These calculated values have been blurred a little, so none is exact

Crystal  System  Method  Remark  Result
α-Al2O3  Ca_Al-Hf_Al complex  approximate HSE06  -  complex binding energy, Ca_Al(-1) + Hf_Al(+1) → Ca_Al–Hf_Al(0) 0.59 eV
4H-SiC  complex of an empty Si lattice site and the Si vacancy at nearest-neighbour separation  approximate HSE06  v_Si–v_Si(-1) can rearrange into a lower defect; v_Si–v_Si(-2) can rearrange into a lower defect; the host may rearrange around v_Si–v_Si(-1)  ε(-1/-2) − E_V 2.4 eV
baddeleyite-type HfO2  Si on Hf's site next to Y on Hf's site  approximate HSE06  the host may rearrange around Si_Hf–Y_Hf(+1)  energy of the +1/0 transition above the valence band top 0.62 eV
monoclinic ZrO2  C at an O site next to N in place of one O atom  approximate HSE06  C_O(+6) may not be converged; a level of C_O–N_O may be missing  reaction energy gain for C_O(+6) + N_O(-1) → C_O–N_O(+5) 2.68 eV